* Li₄Be₃P₃O₁₂Cl sodalite: ML-DFT-r2SCAN clamped-ion dielectric permittivity ε(∞) 2.42
* a-Hf₁₂.₁Zr₁₀.₆Y₇.₁Al₅.₇O₆₄.₅: ML-r2SCAN with HSE06's shift (remark: a learned potential made the glass; this method failed a lab check) estimated optical band gap (Tauc) 5.36 eV
* strontium plutonium oxide (SrPu₂O₆) (P3̄1m, no. 162): an ML model of an optimally tuned hybrid with spin-orbit coupling estimated energy gap 2.75 eV
* CdZnTe₂(001) [zincblende (100)]/Ge(100) heterostructure: ML-r2SCAN+rVV10 with HSE06 band edges VBM of CdZnTe₂ relative to Ge -0.87 eV
* a-Ta₁₉Al₁₆.₈O₄₇.₅N₁₆.₇: ML-DFT-r2SCAN (remark: a learned potential made the glass) energy of formation -2.43 eV atom⁻¹
* a-Y₁₈.₁Al₁₃.₅Si₉.₄O₄₄.₂N₁₄.₇: an ML model of a learned potential ρ 4.04 g/cm³
* Li4ZnNiSn2O8 (I-4m2): ML-r2SCAN, quasi-harmonic to first order mean linear thermal expansion coefficient at 300 K from r2SCAN 13.9 10⁻⁶/K
* InP(110) covered by ScRh: ML-DFT-r2SCAN interface energy E_int 0.17 J m⁻²
* yttrium hafnium nitride (YHf₂N₂) (Immm, no. 71): ML-DFT-r2SCAN compression modulus 167 GPa
* BiNbO4 (I41/a), Nb on Bi's site: ML-r2SCAN with HSE06 band edges (remark: further charges may be stable) E(-1/0) - E_VBM 3.68 eV
* magnesium lanthanum gallium sulfide (Mg₂La₃GaS₈) (C2/m, no. 12): ML-DFT-HSE06 estimated energy gap 1.91 eV
* 4H-SiC(0001̄) covered by LaTe: ML-DFT-r2SCAN interface energy E_int 1.92 J m⁻²
* ordered OIrSn₀.₅Si₀.₅ (I4/mmm, no. 139): ML-r2SCAN+rVV10 plasma frequency ωp 4.63 eV
* BiScO₃/Ba₀.₅Ca₀.₅Sn₀.₇₅Ti₀.₂₅O₃ heterostructure, pseudomorphic on KNb₀.₅Sb₀.₅O₃(001): an ML model of a dielectric-dependent hybrid+SOC (remark: this method failed a lab check) VBM of BiScO₃ relative to Ba₀.₅Ca₀.₅Sn₀.₇₅Ti₀.₂₅O₃ 1.35 eV
* terbium gallium oxide (TbGaO₃) (P1̄, no. 2), 300 K: ML-DFT-r2SCAN isotopically pure κph 4.1 W/m-K
* Ca3Sr on amorphous SiO2: ML-DFT-r2SCAN (remark: a learned potential made the glass) unrelaxed interfacial separation energy per unit area 3.21 J m⁻²
* ZrSi2 on ZnO(000-1): ML-r2SCAN with HSE06 band edges (remark: this method failed a lab check) electron Schottky barrier 0.25 eV
* Tc₂MnNb₁₆ intermetallic (R3m, no. 160), pair of Nb_Mn and Mn_Nb antisite defects, charge: 0: ML-DFT-r2SCAN defect formation energy E_form of a closely spaced antisite pair -0.12 eV
* titanium-lanthanum-boron metallic glass (54 at.% Ti, 27 at.% La and 19 at.% B): ML-DFT-r2SCAN (remark: a learned potential made the glass) ρ 5.29 g/cm³
* AuNiTc₂Re₂Ta₁₀ (P6̄m2, no. 187): ML-DFT-r2SCAN estimated energy gap 0.00 eV
* potassium technetium oxide (KTcO₄) (Pbcn, no. 60), neutral potassium vacancy defect (Vac_K), in the potassium-rich limit: ML-DFT-r2SCAN E_form 6.63 eV
* Ca₃SeO₆ (P2₁/c, no. 14): ML-DFT-HSE06 ΔEf -2.23 eV atom⁻¹
* C₆H₁₂Cl₂GeSe₂ (Cmc2₁, no. 36): ML-r2SCAN and r2SCAN+rVV10 static εr 5.72
* 1L PbI₂/Pb(100) interface: ML-r2SCAN+rVV10 unrelaxed separation energy per unit area 0.22 J m⁻²